ML estimates for real and hypothetical materials (not simulated directly):

When triclinic CsGeTaS₅ in P-1, triclinic is calculated with ML-DFT (r2SCAN), the electron effective mass m* is 0.64 m_0. When tetragonal Ir₄MgLa₂Sb₃ in P-4m2, tetragonal is calculated with ML-DFT (r2SCAN), the estimated E_gap is 0.00 eV. We ran ML-r²SCAN+U on the (101) surface of Mn2CrGaO5 in C2 (from the bulk band edges) and found that its VBM depth below vacuum is 4.85 eV. When Tl2Ti(HoO3)2 in R-3m is calculated with ML-r²SCAN+rVV10 (remark: 4f levels left out), the estimated E_gap is 2.40 eV. When V2SnS in R-3m is calculated with ML-DFT (r2SCAN), the electron-phonon resistivity at 300 K is 58 μΩ·cm. When In2CS in P21/m is calculated with ML-DFT (r2SCAN), the modulus of rigidity (G) is 28.0 GPa. When Sr-site Nd in tetragonal WSrO₄ in I4₁/a, tetragonal is calculated with ML-r²SCAN with HSE06 band edges (remark: further charges may be stable; 4f levels left out), the donor level (+/0) above E_v is 4.84 eV. We ran ML-DFT (r2SCAN) on a neutral O vacancy in AgRhAsO6 in P-31c (O-rich) and found that its E_f is 1.80 eV. When P-3m1 SrZn2P2(0001) on C2221 Y3TaO7(010), fit 2 is calculated with ML-r²SCAN+rVV10 (remark: this method failed a lab check), the work of separation per unit area is 0.83 J m⁻². When a vacancy on the Al sublattice in hexagonal AlBeLa₃S₇ in P6₃, hexagonal (growth conditions giving the lowest defect formation energy) is calculated with ML-r²SCAN with HSE06 band edges (remark: further charges may be stable), the midgap formation energy is 1.38 eV. We ran ML-r²SCAN+rVV10 on monoclinic Na₈Si₁₃As₂Se₃ in C2/m, monoclinic and found that its estimated E_gap is 0.83 eV. When tetragonal LuSr₂O₃Br in P4/nmm, tetragonal is calculated with ML-DFT (r2SCAN), the electron effective mass m* is 0.46 m_0. When amorphous Zr47Sn29Al24 oxynitride with 17% N is calculated with ML-DFT (r2SCAN) (remark: a learned potential made the glass), the static dielectric constant is 19.3. When orthorhombic Au₂Pt₃Mg₃B in Amm2, orthorhombic is calculated with ML-DFT (r2SCAN), the estimated E_gap is 0.00 eV. When trigonal PbNaRbO₃ in P-31m, trigonal is calculated with ML-DFT (r2SCAN), the electronic dielectric constant is 3.89. We ran ML-DFT (r2SCAN) on Ti4S in P2/c and found that its estimated E_gap is 0.00 eV. We ran ML-r²SCAN+rVV10 with HSE06 band edges on monolayer GeSe on Nb(110) (remark: this method failed a lab check) and found that its n-type SBH is 0.99 eV. When LaRu₂(111) covered by Er(0001) is calculated with ML-r²SCAN+rVV10 (remark: this method failed a lab check), the work of separation per unit area is 2.68 J m⁻². We ran ML-DFT (r2SCAN) on orthorhombic BeCsPO₄ in Pna2₁, orthorhombic and found that its static k value is 6.7. When rhombohedral Sn₃SrCs₄Se₉ in R3, rhombohedral is calculated with ML-r²SCAN and r²SCAN+rVV10, the static k value is 8.7. We ran ML-r²SCAN with HSE06 band edges on a PtSb/H-terminated diamond(001) stack (remark: this method failed a lab check) and found that its n-type SBH is 4.91 eV. We ran an ML model of a learned potential on glassy aluminum silicon magnesium oxide (Al₀.₅₅Si₀.₃₁Mg₀.₁₄O₁.₅₈₅) and found that its ρ is 2.66 g/cm³. When P-31m CdAs2O6(10-11) on P63/mmc MoSe2(0001) is calculated with ML-r²SCAN+rVV10 (remark: this method failed a lab check), the work of separation per unit area is 0.34 J m⁻². We ran ML-DFT (r2SCAN) on orthorhombic RhFe₁₆Cr₃Ta₄ in Cmmm, orthorhombic and found that its bulk modulus B_0 is 178 GPa.